Estimates, from a fitted model

# ML-estimated work function [electron volts]; ML-estimated average atomic volume [Å³/atom]; ML-estimated θ_D [K]
YbGe6 | 4.3 20.1 282
Sb2Te2O | 4.8 26.6 178
CuCON | 5.3 13.97 210
Cs3InTe3 | 3.4 46.9 109
CoPd2 | 4.8 13.71 333
Nb2C | 3.3 13.89 494
NbMo2 | 4.3 16.59 367